Estimated by a model fitted to DFT

At the ML-r2SCAN+rVV10 level, CrB(010)/Mo<sub>2</sub>N(001) shows a work of separation of 5.92 J/m2.
At the ML-r2SCAN+rVV10 level, Au(111)/TmAu(100) shows a work of separation of 3.26 J/m2.